Machine-learning estimates, not calculations

[estimated r2SCAN+rVV10] C54-structured TiSi₂ (111) with a Cu (111) overlayer (remark: this method has passed no lab check, and failed one on pairs that react): interfacial cleavage energy = 2.8 J/m²
[estimated r2SCAN+rVV10] Fm-3m Cu(110) on R-3m YOF(0001) (remark: this method failed a lab check: work of separation): work of separation (WoS) = 0.5 J/m²
[estimated r2SCAN+rVV10] LuIr₂ (111) (Fd3̄m) on ScB₂ (101̄1) (P6/mmm): work of separation (WoS) = 4.3 J/m²
[estimated r2SCAN+rVV10] P63/mmc BN(0001) on I4/mmm PbF4(001): work of separation (WoS) = 0.4 J/m²
[estimated r2SCAN+rVV10] YAg (110) (Pm3̄m) on SrMg₂N₂ (0001) (P3̄m1) (remark: this method failed a lab check: work of separation): work of separation (WoS) = 1.5 J/m²
[estimated r2SCAN+rVV10] Pnnm CaCl2(110) on P21/c ZrO2(111): work of separation (WoS) = 0.6 J/m²
[estimated r2SCAN+rVV10] Ag(111) on ScPO4(100) (zircon structure) (remark: this method failed a lab check: a work of adhesion's change between two substrates): interfacial cleavage energy = 0.6 J/m²
[estimated r2SCAN+rVV10] ZrW₂ (100) (Fd3̄m) on HfB₂ (112̄0) (P6/mmm): work of separation (WoS) = 5.6 J/m²
[estimated r2SCAN+rVV10] YAg (100) (Pm3̄m) on Ag (111) (Fm3̄m): work of separation (WoS) = 2.4 J/m²
[estimated r2SCAN+rVV10] CdSe (110) (F4̄3m) on Mg₂Si (110) (Fm3̄m): work of separation (WoS) = 1.4 J/m²
[estimated r2SCAN+rVV10] MgIn₂S₄ (100) (Fd3̄m) on Cu₂HgGeS₄ (001) (I4̄2m): work of separation (WoS) = 0.5 J/m²
[estimated r2SCAN+rVV10] K (110) (Im3̄m) on VP (101̄0) (P6₃/mmc): work of separation (WoS) = 1 J/m²
[estimated r2SCAN+rVV10] Cmcm CaSO4(100) on R-3m CuRhO2(10-14): work of separation (WoS) = 0.3 J/m²
[estimated r2SCAN+rVV10] YF₃ (010) with a La (111) overlayer (remark: this method failed a lab check: a work of adhesion's change between two substrates): interfacial cleavage energy = 0.7 J/m²
[estimated r2SCAN+rVV10] Nb (111) (Im3̄m) on YSi₂ (001) (I4₁/amd): work of separation (WoS) = 4.1 J/m²
[estimated r2SCAN+rVV10] Cmcm NbB(001) on P63/mmc Sc2O2S(0001) (remark: this method failed a lab check: work of separation): work of separation (WoS) = 1.8 J/m²
[estimated r2SCAN+rVV10] InSe (0001) (P6₃/mmc) on CuI (101̄0) (P6₃mc): work of separation (WoS) = 0.3 J/m²
[estimated r2SCAN+rVV10] Mo-terminated Mo₃Si (110) with a Cu₃Au (111) overlayer (remark: this method has passed no lab check, and failed one on pairs that react): interfacial cleavage energy = 3.9 J/m²
[estimated r2SCAN+rVV10] Rb₂Te (111) (Fm3̄m) on Si (110) (Fd3̄m): work of separation (WoS) = 0.6 J/m²
[estimated r2SCAN+rVV10] Pd(001) on SrO-ended SrTiO3(001) (cubic perovskite structure) (remark: this method failed a lab check: a work of adhesion's change between two substrates): interfacial cleavage energy = 1.2 J/m²
[estimated r2SCAN+rVV10] TaN (101̄1) (P6̄m2) on Ti₂InN (0001) (P6₃/mmc): work of separation (WoS) = 4.5 J/m²
[estimated r2SCAN+rVV10] Ir (110) (Fm3̄m) on Ir₂Si (001) (Pnma): work of separation (WoS) = 5.5 J/m²
[estimated r2SCAN+rVV10] Fe₃Al₂Si₄ (021) (Cmcm) on La (100) (Fm3̄m): work of separation (WoS) = 3 J/m²
[estimated r2SCAN+rVV10] Ag (110) (Fm3̄m) on MgBr₂ (0001) (P3̄m1) (remark: this method failed a lab check: work of separation): work of separation (WoS) = 0.4 J/m²
[estimated r2SCAN+rVV10] TaAs (103) (I4₁md) on Fe₂B (101) (I4/mcm): work of separation (WoS) = 2.5 J/m²
[estimated r2SCAN+rVV10] AgAlS₂ (101) (I4̄2d) on ZnSe (110) (F4̄3m): work of separation (WoS) = 0.4 J/m²
[estimated r2SCAN+rVV10] ScNi₂ (111) (Fd3̄m) on Lu (101̄1) (P6₃/mmc): work of separation (WoS) = 3.9 J/m²
[estimated r2SCAN+rVV10] Ni₃Si (110) (Pm3̄m) on YNi₂ (110) (Fd3̄m): work of separation (WoS) = 4.9 J/m²
[estimated r2SCAN+rVV10] I222 Ag2BaSnS4(100) on P63mc CdBr2(0001): work of separation (WoS) = 0.2 J/m²
[estimated r2SCAN+rVV10] BaAg₅ (101̄0) (P6/mmm) on LiTaO₃ (112̄0) (R3c) (remark: this method failed a lab check: work of separation): work of separation (WoS) = 1.1 J/m²
[estimated r2SCAN+rVV10] Cu₂O (110) (Pn3̄m) on BaMgF₄ (010) (Cmc2₁): work of separation (WoS) = 0.8 J/m²
[estimated r2SCAN+rVV10] C54-structured TiSi₂ (001) with a Pb (001) overlayer (remark: this method has passed no lab check, and failed one on pairs that react): interfacial cleavage energy = 1.3 J/m²